Machine-learning estimates, not calculations

4H-SiC, Zn on C's site next to interstitial F by ML-estimated HSE06 => reaction energy gain for Zn_C(0) + F_i(-1) → Zn_C–F_i(-1) 1.45 eV
monoclinic HfO2, H_i defect paired with Cu on the Hf sublattice at nearest-neighbour distance by ML-estimated HSE06 => neutral-state association energy 5.52 eV
Hf0.5Zr0.5O2 in hafnia's polar orthorhombic form, with Hf and Zr in alternate (001) planes, B on Hf's site next to Re on Hf's site by estimated HSE06 => reaction energy gain for B_Hf(+2) + Re_Hf(+3) → B_Hf–Re_Hf(+5) -0.1 eV
monoclinic ZrO2, Te_O-Y_Zr pair by ML-predicted HSE06 => binding energy, neutral complex from neutral partners 1.81 eV
θ-Al2O3, complex of a Mg atom occupying an Al site and interstitial Cl by ML-estimated HSE06 => binding energy (positive if they attract) (Mg_Al(-1) + Cl_i(0) → Mg_Al–Cl_i(-1)) 0.49 eV
rutile TiO2, N_O substitutional defect with substitutional Cl on the O site as its nearest neighbour by surrogate HSE06 => binding energy (positive if they attract) (Cl_O(+1) + N_O(-1) → Cl_O–N_O(0)) 0.04 eV
alpha-quartz SiO2 (space group P3221), Sr substituting for Si beside Mg at a Si site by ML-estimated HSE06 => binding energy when E_F lies at the valence band's top 1.05 eV
wurtzite GaN (space group P63mc), Hf on Ga's site next to interstitial F by ML-HSE06 => binding energy for Hf_Ga(+1) + F_i(-1) → Hf_Ga–F_i(0) 1.03 eV